Compound; Functional; Remark; DC dielectric constant
amorphous Si95Lu5 oxynitride with 13% N; ML-r²SCAN; a learned potential made the glass; 4.80
HfO2–WO3–Bi2O3 glass (68.4 mol% HfO2, 26.3 mol% WO3, 5.3 mol% Bi2O3); ML-r²SCAN; a learned potential made the glass; 16.6
Si0.71Al0.29O1.21N0.43 glass; ML-r²SCAN; a learned potential made the glass; 6.13
Ta2O5–WO3 glass (58.7 mol% Ta2O5, 41.3 mol% WO3); ML-r²SCAN; a learned potential made the glass; 17.1
amorphous Si56Lu35Hf9 oxynitride with 14% N; ML-r²SCAN; a learned potential made the glass; 9.5
HfO2–Y2O3–Al2O3 glass (75.8 mol% HfO2, 18 mol% Y2O3, 6.2 mol% Al2O3); ML-r²SCAN; a learned potential made the glass; 18.3
In2O3-Ga2O3-SnO2 glass (molar ratio 54.1:26.1:19.8); ML-r²SCAN; a learned potential made the glass; 14.9
SrO–HfO2 glass (70 mol% SrO, 30 mol% HfO2); ML-r²SCAN; a learned potential made the glass; 14.4
amorphous La60Ba25Ca15 oxide; ML-r²SCAN; a learned potential made the glass; 21.3
SiO2–ZrO2 glass (64 mol% SiO2, 36 mol% ZrO2); ML-r²SCAN; a learned potential made the glass; 7.8
La2O3–ZrO2–HfO2 glass (55 mol% La2O3, 23.3 mol% ZrO2, 21.7 mol% HfO2); ML-r²SCAN; a learned potential made the glass; 25.4
Ti0.72Zr0.28O0.58N0.95 glass; ML-r²SCAN; a learned potential made the glass; 34.9
In18As19Te63 glass (at.%); ML-r²SCAN; a learned potential made the glass; 26.0
amorphous Al76Si17Hf5Y2 oxide; ML-r²SCAN; a learned potential made the glass; 8.4
Al2O3–SiO2–TiO2 glass (55 mol% Al2O3, 32.6 mol% SiO2, 12.4 mol% TiO2); ML-r²SCAN; a learned potential made the glass; 8.2
Ge39Te31S30 glass (at.%); ML-r²SCAN; a learned potential made the glass; 16.7
TiO2–Ta2O5–Al2O3–ZrO2 glass (67.1 mol% TiO2, 24.5 mol% Ta2O5, 4.5 mol% Al2O3, 3.9 mol% ZrO2); ML-r²SCAN; a learned potential made the glass; 22.6
Sn17Se83 glass (at.%); ML-r²SCAN; a learned potential made the glass; 10.6
amorphous Sb50Mo50 at 2.301 g/cm³; ML-r²SCAN; a learned potential made the glass; 19.2
Si0.93Al0.07O1.68N0.19 glass; ML-r²SCAN; a learned potential made the glass; 4.35
HfO2–TiO2–La2O3 glass (72.1 mol% HfO2, 18.6 mol% TiO2, 9.3 mol% La2O3); ML-r²SCAN; a learned potential made the glass; 21.4
amorphous La40Cu20Bi21Sc19 oxide; ML-r²SCAN; a learned potential made the glass; 22.2
ZrO2–Y2O3–GeO2 glass (80.2 mol% ZrO2, 7 mol% Y2O3, 12.8 mol% GeO2); ML-r²SCAN; a learned potential made the glass; 21.0
amorphous Ta0.88B0.12O1.141N0.826; ML-r²SCAN; a learned potential made the glass; 22.6
amorphous Ta58Hf26Zr9Bi7 oxide; ML-r²SCAN; a learned potential made the glass; 19.5
amorphous Hf60Ba40 oxide; ML-r²SCAN; a learned potential made the glass; 15.8
amorphous Cr53Ba36Zr11 oxynitride with 19% N; ML-r²SCAN; a learned potential made the glass; 14.3
TeO2–Ta2O5 glass (78.8 mol% TeO2, 21.2 mol% Ta2O5); ML-r²SCAN; a learned potential made the glass; 22.5
amorphous C56Mo21Si10B13 at 2.623 g/cm³; ML-r²SCAN; a learned potential made the glass; 16.2
amorphous Si71Y18B11 oxynitride with 20% N; ML-r²SCAN; a learned potential made the glass; 7.04
amorphous Hf48Zr21Al18Nb13 oxide; ML-r²SCAN; a learned potential made the glass; 19.0
Al0.79Hf0.21O1.49N0.08 glass; ML-r²SCAN; a learned potential made the glass; 11.0